{"formula": "PbSn0.5Ti0.5O3/NaTaO3, pseudomorphic on SrTiO3(001)", "xc": "an ML model of a dielectric-dependent hybrid + spin-orbit coupling", "remark": "this method failed a lab check", "electron barrier from the first layer into the second [eV]": 0.16}
{"formula": "Ba0.5Sr0.5HfO3/PbHf0.5Ti0.5O3, pseudomorphic on Y0.5Bi0.5Sc0.25Lu0.75O3(001)", "xc": "an ML model of a dielectric-dependent hybrid + spin-orbit coupling", "remark": "this method failed a lab check", "electron barrier from the first layer into the second [eV]": -1.53}
{"formula": "PbTiO3/LaAlO3, pseudomorphic on Sr0.5Pb0.5Sn0.75Ti0.25O3(001)", "xc": "an ML model of a dielectric-dependent hybrid + spin-orbit coupling", "remark": "this method failed a lab check", "electron barrier from the first layer into the second [eV]": 1.87}
{"formula": "NaSbO3/BaTi0.5Ge0.5O3, pseudomorphic on SrHf0.25Ti0.75O3(001)", "xc": "an ML model of a dielectric-dependent hybrid + spin-orbit coupling", "remark": "this method failed a lab check", "electron barrier from the first layer into the second [eV]": 2.13}
{"formula": "CsSbO3/K0.5Na0.5NbO3, pseudomorphic on PbZr0.25Hf0.75O3(001)", "xc": "an ML model of a dielectric-dependent hybrid + spin-orbit coupling", "remark": "this method failed a lab check", "electron barrier from the first layer into the second [eV]": 1.59}
{"formula": "Sr0.5Pb0.5Zr0.25Ge0.75O3/La0.5Y0.5Ga0.25Sc0.75O3, pseudomorphic on SrTiO3(001)", "xc": "an ML model of a dielectric-dependent hybrid + spin-orbit coupling", "remark": "this method failed a lab check", "electron barrier from the first layer into the second [eV]": 2.23}
{"formula": "β-Al1.5Ga0.5O3/β-Al0.75Ga1.25O3, pseudomorphic on β-Al1.5In0.25Ga0.25O3(010)", "xc": "an ML model of a dielectric-dependent hybrid + spin-orbit coupling", "remark": "this method failed a lab check", "electron barrier from the first layer into the second [eV]": -0.72}
{"formula": "β-AlIn0.5Ga0.5O3/β-AlGaO3, pseudomorphic on β-Al0.75Ga1.25O3(001)", "xc": "an ML model of a dielectric-dependent hybrid + spin-orbit coupling", "remark": "this method failed a lab check", "electron barrier from the first layer into the second [eV]": 0.90}
{"formula": "β-AlGaO3/β-Ga2O3 on β-Al0.75In0.25GaO3(010)", "xc": "an ML model of a dielectric-dependent hybrid + spin-orbit coupling", "remark": "this method failed a lab check", "electron barrier from the first layer into the second [eV]": -1.08}
{"formula": "KTaO3/LaAl0.25Sc0.75O3, pseudomorphic on SrHfO3(001)", "xc": "an ML model of a dielectric-dependent hybrid + spin-orbit coupling", "remark": "this method failed a lab check", "electron barrier from the first layer into the second [eV]": 2.53}
{"formula": "PbHf0.75Sn0.25O3/CaZrO3 on SrHf0.75Ti0.25O3(001)", "xc": "an ML model of a dielectric-dependent hybrid + spin-orbit coupling", "remark": "this method failed a lab check", "electron barrier from the first layer into the second [eV]": 1.81}
{"formula": "SrSnO3/Sr0.5Ca0.5HfO3 on Ba0.5Sr0.5HfO3(001)", "xc": "an ML model of a dielectric-dependent hybrid + spin-orbit coupling", "remark": "this method failed a lab check", "electron barrier from the first layer into the second [eV]": 2.52}
{"formula": "β-AlIn0.5Ga0.5O3/β-Al0.5In0.5GaO3 on β-Al0.5In0.5GaO3(001)", "xc": "an ML model of a dielectric-dependent hybrid + spin-orbit coupling", "remark": "this method failed a lab check", "electron barrier from the first layer into the second [eV]": -0.14}
{"formula": "BaSn0.5Ge0.5O3/KTaO3, pseudomorphic on K0.5Ag0.5TaO3(001)", "xc": "an ML model of a dielectric-dependent hybrid + spin-orbit coupling", "remark": "this method failed a lab check", "electron barrier from the first layer into the second [eV]": 1.64}
{"formula": "BaSnO3/LaScO3 on SrTiO3(001)", "xc": "an ML model of a dielectric-dependent hybrid + spin-orbit coupling", "remark": "this method failed a lab check", "electron barrier from the first layer into the second [eV]": 3.23}
{"formula": "NaTa0.25Sb0.75O3/RbTaO3, pseudomorphic on CaTiO3(001)", "xc": "an ML model of a dielectric-dependent hybrid + spin-orbit coupling", "remark": "this method failed a lab check", "electron barrier from the first layer into the second [eV]": -0.31}
{"formula": "β-Al0.75In0.25GaO3/β-Al1.5Ga0.5O3, pseudomorphic on β-Ga2O3(010)", "xc": "an ML model of a dielectric-dependent hybrid + spin-orbit coupling", "remark": "this method failed a lab check", "electron barrier from the first layer into the second [eV]": 0.95}
{"formula": "β-Al1.5In0.5O3/β-Al0.25In0.25Ga1.5O3 on β-Ga2O3(001)", "xc": "an ML model of a dielectric-dependent hybrid + spin-orbit coupling", "remark": "this method failed a lab check", "electron barrier from the first layer into the second [eV]": -0.77}
{"formula": "β-AlGaO3/β-In0.25Ga1.75O3, pseudomorphic on β-Al0.75Ga1.25O3(010)", "xc": "an ML model of a dielectric-dependent hybrid + spin-orbit coupling", "remark": "this method failed a lab check", "electron barrier from the first layer into the second [eV]": -1.42}
{"formula": "KTa0.25Sb0.75O3/LaAlO3 on PbSn0.25Ti0.75O3(001)", "xc": "an ML model of a dielectric-dependent hybrid + spin-orbit coupling", "remark": "this method failed a lab check", "electron barrier from the first layer into the second [eV]": 2.73}
{"formula": "KTaO3/Ba0.5Pb0.5Zr0.75Hf0.25O3 on Sr0.5Ca0.5SnO3(001)", "xc": "an ML model of a dielectric-dependent hybrid + spin-orbit coupling", "remark": "this method failed a lab check", "electron barrier from the first layer into the second [eV]": 0.94}
{"formula": "β-Al0.5In0.5GaO3/β-Al1.5In0.5O3, pseudomorphic on β-Al0.25Ga1.75O3(−201)", "xc": "an ML model of a dielectric-dependent hybrid + spin-orbit coupling", "remark": "this method failed a lab check", "electron barrier from the first layer into the second [eV]": 0.91}
{"formula": "β-AlGaO3/β-Ga2O3, pseudomorphic on β-AlIn0.25Ga0.75O3(010)", "xc": "an ML model of a dielectric-dependent hybrid + spin-orbit coupling", "remark": "this method failed a lab check", "electron barrier from the first layer into the second [eV]": -1.11}
{"formula": "β-Ga2O3/β-Al0.25Ga1.75O3, pseudomorphic on β-In0.25Ga1.75O3(010)", "xc": "an ML model of a dielectric-dependent hybrid + spin-orbit coupling", "remark": "this method failed a lab check", "electron barrier from the first layer into the second [eV]": 0.22}